Neural-network predictions for possibly hypothetical materials (not first-principles results)

[ML-r²SCAN] Ga2TeS2(110) slab [I41md, no. 109]: ionization energy = 5.75 eV